K on ZnS(110) | ML-DFT (r2SCAN) | interface energy -1.66 J/m²
monoclinic Bi10Mo3O24 (#5), interstitial H (H(i)) | ML-hybrid DFT (HSE06) (remark: further charges may be stable) | (+/0) defect level above the top of the valence band 2.80 eV
trigonal CsCdIrBr6 (#149), (11-20) surface plane | ML-r2SCAN+rVV10 | surface energy 0.31 J/m²
W2B on Si(111) | ML-DFT (r2SCAN) | interface energy 1.62 J/m²
amorphous In44Zn27Ga15W14 oxide | ML-DFT (r2SCAN) (remark: a learned potential made the glass) | static dielectric constant 15.5
a-SrO–Al2O3–SiO2 (47.3 mol% SrO, 21.2 mol% Al2O3, 31.5 mol% SiO2) | ML-DFT (r2SCAN) (remark: a learned potential made the glass) | predicted band gap including tail states 4.09 eV
monoclinic B5H8Os2Mg3 (#4) | ML-r2SCAN+rVV10 | E_form -0.21 eV atom⁻¹
crystalline Zr3MoC4–a-HfSiO4 interface, with 2 O/nm² at the interface | ML-DFT (r2SCAN) (remark: a learned potential made the glass; this method failed a lab check) | effective work function 3.97 eV
Cd(0001) on LiF(110) | ML-r2SCAN+rVV10 with HSE06 band edges | electron injection barrier 5.78 eV
cubic Rb2LiYCl6 (#225) | ML-r2SCAN+rVV10 | electron effective mass m* 1.86 m0
Fm-3m Ca(100) on Fd-3m YPt2(100) | ML-r2SCAN+rVV10 (remark: this method failed a lab check) | interfacial work of separation 2.41 J/m²
amorphous Co51Fe27B22 | ML-DFT (r2SCAN) (remark: a learned potential made the glass) | formation energy relative to the pure elements 0.00 eV atom⁻¹